Estimated by a model fitted to DFT

1. wurtzite gallium nitride, substitutional silicon impurity at the nitrogen site paired with a substitutional chlorine impurity at the nitrogen site: estimated DFT-HSE06 (remark: shallow levels aren't counted) transition level above valence band (+3/+2) 0.44 eV
2. 4H-silicon carbide [P63mc], missing carbon atom paired with a substitutional cadmium impurity at the silicon site: surrogate DFT-HSE06 binding energy (positive if they attract) (between neutral defects) 5.47 eV
3. ferroelectric orthorhombic hafnium oxide, substitutional sodium impurity at the hafnium site paired with a substitutional iron impurity at the hafnium site: estimated DFT-HSE06 binding energy (positive if they attract) (Fe_Hf(0) + Na_Hf(0) → Fe_Hf–Na_Hf(0)) 0.77 eV
4. diamond cubic silicon [Fd-3m], hydrogen interstitial paired with substitutional selenium: ML-predicted DFT-HSE06 (remark: shallow levels aren't counted) transition level above valence band (+1/0) 1.04 eV
5. theta-alumina [C2/m], substitutional zinc impurity at the aluminum site paired with a substitutional magnesium impurity at the aluminum site: ML-DFT-HSE06 binding energy (positive if they attract) (Mg_Al(-1) + Zn_Al(-1) → Mg_Al–Zn_Al(-2)) -0.53 eV
6. rutile GeO2 [P42/mnm], Cu on Ge's site next to P on O's site: ML-predicted DFT-HSE06 binding energy (positive if they attract) (Fermi level at the valence band's top) 4.76 eV